Approximate values: calculated results with some random noise added.

Going by approximate r²SCAN, the E<sub>a</sub> for diffusion for Ir-vacancy-assisted migration of Ir-site Ga in Ir should be about 3.37 eV.
In the approximate r²SCAN description of Au-vacancy-assisted migration of Au-site Re in Au, the E<sub>a</sub> for diffusion is about 1.65 eV.
The approximate r²SCAN functional places the E<sub>a</sub> for diffusion for Si migration by the vacancy mechanism in Nb (Im-3m, bcc, on Nb's site, paired with a vacancy of Nb) at about 3.04 eV.
For the E<sub>a</sub> for diffusion for W-vacancy-assisted migration of W-site Mg in W, the approximate r²SCAN value is 5.37 eV.
For Ni-vacancy-assisted migration of Ni-site Mg in Ni, the E<sub>a</sub> for diffusion expected from approximate r²SCAN is about 2.8 eV.
When Pt migration by the vacancy mechanism in Nb (Im-3m, bcc, on Nb's site, paired with a vacancy of Nb) is treated with approximate r²SCAN, the E<sub>a</sub> for diffusion is 4.68 eV.
Result for Ag migration by the vacancy mechanism in Au (Fm-3m, fcc, on Au's site, paired with a vacancy of Au), approximate r²SCAN level, E<sub>a</sub> for diffusion: 1.1 eV.
The approximate r²SCAN prediction for the E<sub>a</sub> for diffusion of Mo-vacancy-assisted migration of Mo-site Re in Mo is about 4.35 eV.
